Calculated results with some random noise added

monoclinic HfO2, nearest-neighbor pair of a Cu interstitial and a Ca_Hf substitution by approximate HSE06 => distance of the +2/+1 level below the conduction band 5.46 eV